Machine-learning estimates for known or invented materials (not first-principles results):

Ru(0001) on La2SiO5(−101) (X1 oxyorthosilicate structure) by ML-r²SCAN+rVV10 with HSE06 band edges => electron barrier 2.8 eV